Estimates for ideal, clean interfaces

Calculations on the face-centered cubic Th (111)/monoclinic Pt3Si (110) interface with estimated r2SCAN+rVV10 yield a W_sep of 4.1 J m⁻².
With estimated r2SCAN+rVV10, we obtain for the tetragonal Cr5B3 (112)/MAX-phase Ti2GaN (0001) interface a W_sep of 5.4 J m⁻².
Calculations on the face-centered cubic Pd (110)/cubic Pd3Sn (111) interface with estimated r2SCAN+rVV10 yield a W_sep of 3 J m⁻².
Calculations on the L12 TmIn3 (110)/tetragonal BaTiO3 (110) interface with estimated r2SCAN+rVV10 (remark: this method failed a lab check: work of separation) yield a W_sep of 1.4 J m⁻².
With estimated r2SCAN+rVV10, we obtain for the tetragonal FePt (001)/tetragonal MoSi2 (110) interface a W_sep of 4.4 J m⁻².
Calculations on the cubic LaTe (100)/cubic BaNbO3 (100) interface with estimated r2SCAN+rVV10 yield a W_sep of 1.2 J m⁻².
Calculations on the cubic perovskite SrMnO3 (110)/orthorhombic perovskite NaMgF3 (001) interface with estimated r2SCAN+rVV10 yield a W_sep of 1.7 J m⁻².
Calculations on P63/mmc ScTe(10-11) on Fm-3m Au(100) with estimated r2SCAN+rVV10 yield a W_sep of 2.6 J m⁻².